Surrogate-model predictions

- Pm-3m Cu3Au(111)/R-3m Sr3P2O8(0001) interface: ML-estimated r2SCAN+rVV10 (remark: this method failed a lab check: work of separation) work of separation per unit area 0.6 J/m²
- P4/nmm BiOCl(001)/R-3m Sr2NI(10-11) interface: ML-estimated r2SCAN+rVV10 work of separation per unit area 0.33 J/m²
- P-42_1c Pd4S(001)/P-43m Cu3VS4(110) interface: ML-estimated r2SCAN+rVV10 (remark: this method failed a lab check: work of separation) work of separation per unit area 1.95 J/m²
- Pnnm CaCl2(110)/P6_3mc BeO(10-10) interface: ML-estimated r2SCAN+rVV10 work of separation per unit area 0.62 J/m²
- Pm-3m FeCo(110)/Pm-3m TlBr(110) interface: ML-estimated r2SCAN+rVV10 (remark: this method failed a lab check: work of separation) work of separation per unit area 1.07 J/m²
- Fm-3m TiC(100) on Pm-3m TiIr3(100): ML-estimated r2SCAN+rVV10 work of separation per unit area 4.18 J/m²
- Cmcm ZrGe2(001) on Im-3m Mo(110): ML-estimated r2SCAN+rVV10 work of separation per unit area 3.73 J/m²
- R-3m Bi2Te3(0001)/Pa-3 RuS2(100) interface: ML-estimated r2SCAN+rVV10 work of separation per unit area 0.62 J/m²
- P212121 GeF2(100) on R-3c InBO3(10-14): ML-estimated r2SCAN+rVV10 work of separation per unit area 0.78 J/m²
- I4/mmm WSi2(001)/I4/mcm Ta2Ni(101) interface: ML-estimated r2SCAN+rVV10 work of separation per unit area 5.15 J/m²
- Cmcm TaB(001)/P-31m SrSb2O6(10-11) interface: ML-estimated r2SCAN+rVV10 (remark: this method failed a lab check: work of separation) work of separation per unit area 3.03 J/m²
- Fm-3m LaH2(111)/Pmn2_1 AgCd2GaS4(100) interface: ML-estimated r2SCAN+rVV10 (remark: this method failed a lab check: work of separation) work of separation per unit area 1.57 J/m²